Estimates, from a fitted model

Columns: ML-estimated volume per atom [Å³/atom]; ML-estimated formation enthalpy per atom [eV/atom]; ML-estimated shear modulus [gigapascals]
Ba2HgS3, 28.6, -1.71, 21
CsBH9C2N, 11.25, -0.36, 6.2
LaTlS2, 28.5, -1.71, 21
Na2CaO2, 13.89, -2.23, 47
As2Fe3O8, 12.11, -1.55, 36
HoPdC, 15.75, -0.64, 57
BaNbClO4, 17.24, -2.71, 27
LaEuCu2W2O2, 16.48, -1.23, 52
Sr4Ru3S10, 21.4, -1.28, 25
Rb2W3SO12 (space group P63), 15.35, -2.10, 23
Na5ErSi2N2O13, 12.59, -2.13, 25
RbLiCrS4, 24.8, -0.99, 9
CaRbAs, 34.4, -0.99, 12
cubic SiPd3Se2 (space group P4_332), 17.31, -0.50, 26
K2Cu2C3O9, 13.01, -1.55, 19
tetragonal ScNiPO (space group P4/nmm), 12.67, -2.00, 68